Estimates, from a fitted model

Columns: ML-estimated room-temperature thermal conductivity [W/(m K)]; ML-estimated melting point [kelvin]
FeGeTe₃ (R3̄): 1.63 882
NaLuF₄: 3.97 1223
HgSe₃: 0.69 691
CoSbH₂S: 5.9 722
CuAl1.977Cr0.023O4 (Pnma): 8.7 1803
AgNi₀.₄₉Sn₁.₅₁Se₄: 0.491 897
YBS₃: 2.37 1360
Zn0.99Hg0.01O: 24.7 2093